Calculated results with some random noise added

Within approximate HSE06, Ga interstitial in the +1 charge state in BeO [P63mc] (wurtzite) is found to have a migration energy (within the (0 0 1) plane) of 2.14 eV.

Within approximate HSE06, F in interstitial configuration in the -1 charge state in zinc-blende ZnTe is found to have a diffusion barrier (in all three dimensions) of 1.03 eV.

Vacancy-mediated Li_Zn (V_Zn partner) with charge -3 in ZnS [F-43m] (zinc-blende) was studied in approximate r2SCAN (remark: The guest and the vacancy have formal charges of one sign, so they may repel, and be kept together only by the definition), where its migration barrier (in all three dimensions) equals 1.37 eV.

Within approximate r2SCAN, mobile interstitial Ar in the 0 charge state in Ga2O3 [C2/m] (β-phase) is found to have a migration energy (along [0 1 0]) of 0.46 eV.

Within approximate r2SCAN, B atom at an interstitial site in fcc Ag is found to have a long-range migration barrier (in all three dimensions) of 1.53 eV.

C(O) diffusing via V(O) [-2] in α-Al2O3 was studied in approximate HSE06 (remark: At the highest saddle the closed shell isn't the lowest electronic state), where its rate-limiting migration barrier (in all three dimensions) equals 5.27 eV.

Within approximate r2SCAN, the +2 state of interstitial Cu in LiTaO3 [R3c] (rhombohedral, unpaired electrons: 1) is found to have a migration enthalpy (within the (0 0 1) plane) of 1.54 eV.

The Ar interstitial with charge 0 in SnO [P4/nmm] (tetragonal) was studied in approximate HSE06 (remark: The lowest form's or the saddle's largest moves, in the smaller cell and then in HSE06, add up to over 0.8 Å, so HSE06's value is less sure), where its diffusion barrier (within the (0 0 1) plane) equals 0.18 eV.

Migration of interstitial Br in AlN [P63mc] (wurtzite, charge +1) was studied in approximate HSE06 (remark: In r2SCAN another form that isn't compact lies up to 0.2 eV below the one that the barrier counts from), where its activation energy for migration (in all three dimensions) equals 1.34 eV.

Ag migration by the interstitial mechanism in AlAs [F-43m] (zinc-blende, charge +1) was studied in approximate r2SCAN, where its hopping barrier for long-range diffusion (in all three dimensions) equals 0.02 eV.

Within approximate r2SCAN, Ru on interstitial sites, q = 0 in GaP (zinc-blende, unpaired electrons: 2) is found to have a long-range migration barrier (in all three dimensions) of 0.69 eV.

Cr_Ta with a neighbouring V_Ta in bcc Ta was studied in approximate r2SCAN, where its activation energy for migration (in all three dimensions) equals 0.98 eV.